A fitted model's guesses for possibly hypothetical materials

[ML-r2SCANh] CuZnPS4 (space group I-4): ΔHf = -0.53 eV/atom